Approximate values: calculated results with some random noise added.

We consider Fd-3m TiW(110) [bcc (110)] on P21/c Ba2TiO4(10-1) (remark: this method failed a lab check: a barrier's change between two metals on one substrate), for which the approximate r2SCAN+rVV10 with HSE06 band edges Φ_Bp is about 4.4 eV.
Note that the approximate r2SCAN with HSE06 band edges Φ_Bp for SiGe (110) contacted by NbRh (remark: this method failed its lab check) is 0.26 eV.
Turning to 3C-SiC (100) contacted by TaNi3 (remark: this method failed its lab check), the approximate r2SCAN with HSE06 band edges Φ_Bp amounts to 1.65 eV.
Turning to O-terminated diamond (100) contacted by IrGa (remark: this method failed its lab check), the approximate r2SCAN with HSE06 band edges Φ_Bp amounts to 2.5 eV.
The Φ_Bp that approximate r2SCAN+rVV10 with HSE06 band edges assigns to TiAlN2 (001) [rock salt (100)] on a cubic CdSe (110) substrate (remark: this method failed a lab check: a barrier's change between two metals on one substrate) is about 1.3 eV.
We consider Au (110) on a BAs (110) substrate (remark: this method failed a lab check: a barrier's change between two metals on one substrate), for which the approximate r2SCAN+rVV10 with HSE06 band edges Φ_Bp is -0.07 eV.
What does approximate r2SCAN+rVV10 with HSE06 band edges give for the Φ_Bp of NiSb2 (010) on a 4H SiC (11-20) substrate (remark: this method failed a lab check: a barrier's change between two metals on one substrate)? 1.6 eV.
In approximate r2SCAN+rVV10 with HSE06 band edges, the Φ_Bp associated with Sn (100) on a monoclinic Ga2O3 (100) substrate (remark: this method failed a lab check: a barrier's change between two metals on one substrate) is about 3.7 eV.
With exchange and correlation described by approximate r2SCAN+rVV10 with HSE06 band edges, the Φ_Bp for ThRh3 (100) on a BaSrTi2O6 (110) [perovskite (100)] substrate (remark: this method failed a lab check: a barrier's change between two metals on one substrate) is about 3.11 eV.
For 6H-SiC (0001) contacted by TiSi (remark: this method failed its lab check), the Φ_Bp at the approximate r2SCAN with HSE06 band edges level of theory is 2.13 eV.
In approximate r2SCAN with HSE06 band edges, the Φ_Bp associated with BeTe (001) contacted by TaSi2 (remark: this method failed a lab check: a barrier's change between two contacts on one III–V crystal; this method failed a lab check: a barrier's change between two nitrides or other such compounds on Si or Ge) is about 0.1 eV.
Approximate r2SCAN+rVV10 with HSE06 band edges | Im-3m W(111) on P-3m1 MgAl2C2(0001) (remark: this method failed a lab check: a barrier's change between two metals on one substrate) | Φ_Bp | about 1.39 eV
